Machine-learning estimates, not calculations

estimated HSE06 run on monoclinic HfO2, As_O-Ba_Hf pair finished: binding energy (positive if they attract) (Fermi level at the host's own trapped hole's level) = 1.34 eV